| formula | space group | case | theory | remark | result |
|---|---|---|---|---|---|
| YZn10Si2 | Fmmm | - | ML-DFT (r2SCAN) | - | lowest bulk plasmon energy 13.8 eV |
| Pd1 Pt1 Se4 | P2/m | - | ML-r2SCAN+rVV10 | - | ⟨ε2^inter⟩ (800–2500 nm) 31.5 |
| Ag1 Sc1 Te4 Zr1 | Imma | - | ML-DFT (r2SCAN) | - | θD (from mean phonon frequency) 222 K |
| RhIrP6 | C2/m | at 300 K | ML-DFT (r2SCAN) | - | 100 × τ_4ph⁻¹/τ_total⁻¹ for heat-carrying modes 2.08 |
| Sn5H3SeS3Br9 | I212121 | - | ML-DFT (r2SCAN) | - | r2SCAN band gap without spin-orbit coupling 2.13 eV |
| BiRhS | P213 | F on S's site, in the growth that favours it most | ML-r2SCAN with HSE06 band edges | further charges may be stable | formation energy at the VBM for charge state +1 0.76 eV |
| Bi7 O20 Ti1 Zr4 | Fmmm | - | ML-DFT (r2SCAN) | - | r2SCAN band gap without spin-orbit coupling 0.42 eV |
| Fe1 P4 | C2/c | - | ML-DFT (r2SCAN) | - | r2SCAN band gap without spin-orbit coupling 0.94 eV |
| Ba2 Ga2 Mg2 Sr1 | C2/m | - | ML-DFT (r2SCAN) | - | interband ε2 at 1.5 eV 19.7 |
| La1 Mg1 Ni1 | Fdd2 | - | ML-DFT (r2SCAN) | - | intensity reflection coefficient at 633 nm 57.5 % |
| Ga2 Hg1 Se2 Si6 | R-3m | - | ML-r2SCAN+rVV10 shifted to the HSE06 gap | - | estimated absorption edge offset above Eg 0.636 eV |
| As4 B4 Ba2 P3 Si3 | C2/m | - | ML-r2SCAN+rVV10 shifted to the HSE06 gap | - | optical birefringence (λ → ∞) 0.240 |